# Output of a DFT surrogate for possibly hypothetical materials (not calculations)

The (100) facet of NbRhSb [Pnma, #62] was studied in ML-r²SCAN, where its surface energy equals 1.34 J/m2.

The (310) facet of Hf3InN [Pm-3m, #221] was studied in ML-r²SCAN, where its surface energy equals 1.69 J/m2.

Within ML-r²SCAN, the (021) surface of YZrRe2Os2 [Cmc21] is found to have a surface energy of 2.60 J/m2.

Within ML-r²SCAN, the (10-10) facet of Hf5Zn4 [P63/mcm, #193] is found to have a surface energy of 1.83 J/m2.

The (001) facet of MnCo2Bi2 [P2/m, #10] was studied in ML-r²SCAN, where its surface energy equals 0.18 J/m2.

The (10-14) surface of ScZr3Fe2Ga6 [R3m] was studied in ML-r²SCAN, where its surface energy equals 1.70 J/m2.

The (110) facet of SrMg4Rh2 [P42/mnm, #136] was studied in ML-r²SCAN, where its surface energy equals 0.97 J/m2.

Within ML-r²SCAN, the (101) surface of Ta3Au2 [I4/mmm] is found to have a surface energy of 2.37 J/m2.

The (10-11) facet of MoTi2N [P63/mmc, #194] was studied in ML-r²SCAN, where its surface energy equals 2.39 J/m2.

Within ML-r²SCAN, the (2-1-14) facet of Ti3Sc5C6N3 [P-31m, #162] is found to have a surface energy of 1.59 J/m2.

The (411) facet of Tc8Pt [I4/mmm, #139] was studied in ML-r²SCAN, where its surface energy equals 2.79 J/m2.

The (20-21) facet of Fe3GeTe2 [P63/mmc, #194] was studied in ML-r²SCAN, where its surface energy equals 0.50 J/m2.

The (001) surface of SmCu2Sn2 [P4/nmm] was studied in ML-r²SCAN, where its surface energy equals 1.11 J/m2.

Within ML-r²SCAN+rVV10, the (001) facet of NiAu2As2 [P-1, #2] is found to have a surface energy of 0.76 J/m2.

The (010) facet of Ir2Rh5Ga [F222, #22] was studied in ML-r²SCAN, where its surface energy equals 2.32 J/m2.

The (001) facet of MgCo [P4/nmm, #129] was studied in ML-r²SCAN, where its surface energy equals 0.65 J/m2.

Within ML-r²SCAN, the (01-15) facet of MgZrAs2 [R-3m, #166] is found to have a surface energy of 0.77 J/m2.

The (10-14) facet of V7Cu7Te3P14OsPd7 [P-6m2, #187] was studied in ML-r²SCAN+rVV10, where its surface energy equals 1.27 J/m2.

The (100) surface of LiBaSrMg2AlN4 [P21/m] was studied in ML-r²SCAN, where its surface energy equals 0.85 J/m2.

Within ML-r²SCAN, the (100) facet of SrSc2SiO6 [Pnma, #62] is found to have a surface energy of 1.25 J/m2.

The (111) facet of SbMoO4 [Cmmm, #65] was studied in ML-r²SCAN+U, where its surface energy equals 1.21 J/m2.

Within ML-r²SCAN, the (001) facet of Rb5TlF6 [C2/m, #12] is found to have a surface energy of 0.23 J/m2.

The (10-11) facet of Mn2Ni8Ga3Nb2Si [R3m, #160] was studied in ML-r²SCAN, where its surface energy equals 1.97 J/m2.

Within ML-r²SCAN+rVV10, the (001) facet of Cs2ZnZrTe4 [Fddd, #70] is found to have a surface energy of 0.16 J/m2.